Machine-learning estimates, not calculations

compound  system  method  remark  transition level above valence band (+1/-1) [eV]
Ge  substitutional oxygen dopant next to hydrogen in an interstitial position  surrogate hybrid DFT (HSE06)  shallow levels aren't counted  0.53